BaSrMgBi2 in Cmc21 by ML-r2SCAN and r2SCAN+rVV10 → high-frequency relative permittivity 10.3
Ga8Si in I4/mmm by ML-r2SCAN → room-temperature resistivity 8.7 μΩ cm
amorphous H40W29C29N2 (2.142 g/cc) by ML-r2SCAN+rVV10 (remark: a learned potential made the glass) → modulus of elasticity 191 GPa
YCdO3 in No. 2 by ML-r2SCAN+U → modulus of elasticity in shear 43.3 GPa
vanadium diantimonide/cadmium telluride (001) by ML-r2SCAN with HSE06 band edges (remark: this method failed a lab check) → electron barrier height 0.53 eV
β-Al1.5In0.25Ga0.25O3/β-Al1.25Ga0.75O3 interface, strained to β-Al0.75Ga1.25O3 (001) by an ML model of a dielectric-dependent hybrid with spin–orbit coupling (remark: this method failed a lab check) → conduction band offset of the second layer with respect to the first layer 0.28 eV
Zr7In3N2 in No. 65 by ML-r2SCAN → E_form -0.88 eV atom⁻¹
calcium titanate (001) covered by strontium(111) by ML-r2SCAN+rVV10 with HSE06 band edges → electron barrier height -0.01 eV